* As$_2$Hg (space group Pna2$_1$): ML-r2SCAN meta-GGA square of the largest thickness-shear coupling factor k 0.4 %
* Sn2As4O11 (space group Cm): ML-r2SCAN meta-GGA square of the largest thickness-shear coupling factor k 11.1 %
* Sc2Be13S7O9 (space group Pmn21): ML-r2SCAN+rVV10 and r2SCAN square of the largest thickness-shear coupling factor k 1.2 %
* BeCdTe$_2$ (space group I-42d): ML-r2SCAN meta-GGA square of the largest thickness-shear coupling factor k 0.2 %
* CaO$_{10}$P$_4$ (space group Pmm2): ML-r2SCAN+U and HSE06 square of the largest thickness-shear coupling factor k 5.1 %
* rubidium iodate (space group R3c): ML-r2SCAN meta-GGA square of the largest thickness-shear coupling factor k 21.5 %
* NaPSn (space group P6$_3$mc): ML-r2SCAN+rVV10 and r2SCAN square of the largest thickness-shear coupling factor k 2.0 %
* HgBeTe2 (space group Pna21, #33): ML-r2SCAN meta-GGA square of the largest thickness-shear coupling factor k 0.3 %
* Ag$_2$BaHfS$_4$ (space group I222): ML-r2SCAN+rVV10 and r2SCAN square of the largest thickness-shear coupling factor k 2.5 %
* S$_8$Th$_3$W (space group P-6m2): ML-r2SCAN+rVV10 and r2SCAN square of the largest thickness-shear coupling factor k 1.5 %
* BiInRa$_2$Se$_5$ (space group Cmc2$_1$): ML-r2SCAN+rVV10 and r2SCAN square of the largest thickness-shear coupling factor k 1.4 %
* O$_{12}$Pr$_3$Sb$_5$ (space group I-43m): ML-r2SCAN meta-GGA square of the largest thickness-shear coupling factor k 0.9 %
* BO$_{12}$Y$_7$ (space group P3m1): ML-r2SCAN meta-GGA square of the largest thickness-shear coupling factor k 2.5 %
* Fe$_5$Mg$_2$O$_{16}$Y$_4$ (space group P1): ML-r2SCAN+U and HSE06 square of the largest thickness-shear coupling factor k 1.7 %
* Lu$_3$S$_{12}$Y$_5$ (space group P1): ML-r2SCAN meta-GGA square of the largest thickness-shear coupling factor k 0.3 %
* ZnGa2TeSe3 (space group P1): ML-r2SCAN+rVV10 and r2SCAN square of the largest thickness-shear coupling factor k 0.2 %